Formula	Symmetry	System	Theory	Remark	Result
Ni(100)/ML ZrS2 contact	-	-	ML-r2SCAN+rVV10 with HSE06 band edges	this method failed a lab check	electron barrier 0.5 eV
BaSrAc2Sb2O8	#14	-	ML-DFT-r2SCAN	-	formation energy -2.7 eV/atom
hexagonal ZnS(10-10) [4H polytype] on hexagonal MoTe2(0001)	-	-	ML-r2SCAN+rVV10 with HSE06 band edges	-	valence offset (film less substrate) -1.3 eV
tetragonal V5Si3(110)/trigonal BaSb2O6(11-20) interface	-	-	ML-r2SCAN+rVV10	this method failed a lab check	work of separation 4.1 J/m²
Y2Rh2In3	#12	-	ML-DFT-r2SCAN	-	plasma frequency 3.9 eV
Hf3InS3	#11	-	ML-DFT-r2SCAN	-	formation energy -1.3 eV/atom
Cu2TiGa	Fm-3m	(210) surface	ML-RPBE	-	adsorption energy of O by RPBE -1.8 eV
cubic LaS(100)/monoclinic Bi2O3(10-1) interface	-	-	ML-r2SCAN+rVV10	this method failed a lab check	work of separation 1.5 J/m²
SrAgSBr	#4	-	ML-GW (G0W0 from r2SCAN)	-	estimated band gap 3.0 eV
a-As22Sb24Te32Se22	-	-	ML-r2SCAN+rVV10	a learned potential made the glass	formation energy 0.0 eV/atom
HfTe2/ML MoSi2N4 contact	-	-	ML-r2SCAN+rVV10 with HSE06 band edges	this method failed a lab check	electron barrier 1.2 eV
Ba6SrZr(BO3)6	R-3	Al on Zr's site	ML-DD-RSH-CAM	further charges may be stable	transition level above valence band (0/-1) 2.1 eV
ordered SrIn2.5Ga1.5	#115	-	ML-DFT-r2SCAN	-	bulk modulus 47 GPa
amorphous Si6Sb15As3Te76	-	-	ML-DFT-HSE06	a learned potential made the glass	estimated gap without tail states 1.2 eV
Fm-3m CaF2(111) on I-42d CuPN2(101)	-	-	ML-r2SCAN+rVV10 with HSE06 band edges	-	valence offset (film less substrate) -3.8 eV
InCdF5	#15	-	ML-DFT-HSE06	-	electronic permittivity 2.2
MgZnAl4S8	#216	-	ML-DFT-r2SCAN	-	electronic permittivity by r2SCAN 5.5
cubic HfN(100)/tetragonal SnO2(100) interface	-	-	ML-r2SCAN+rVV10	this method failed a lab check	work of separation 3.5 J/m²
C2H11Lu2O4P	#14	-	ML-r2SCAN+rVV10	-	hole mass 7 m_e
InP0.9375Sb0.0625/Al0.9375Ga0.0625As0.8125Sb0.1875 heterojunction on InAs0.5625P0.4375(001)	-	-	ML-HSE06+SOC	this method failed a lab check	hole barrier from the first layer into the second -0.1 eV
a-Si0.65B0.35O1.153N0.448	-	-	ML-DFT-r2SCAN	a learned potential made the glass	static dielectric constant 4.5
β-Al0.5Ga1.5O3/β-Al1.25In0.5Ga0.25O3 on β-Ga2O3(−201)	-	-	an ML model of a dielectric-dependent hybrid+SOC	this method failed a lab check	electron barrier from the first layer into the second 0.3 eV
Pb(100)/ML Bi2Se3 contact	-	-	ML-r2SCAN+rVV10 with HSE06 band edges	this method failed a lab check	electron barrier -0.8 eV
Cs2TiLuN6	#38	-	ML-DFT-HSE06	-	estimated band gap 0.1 eV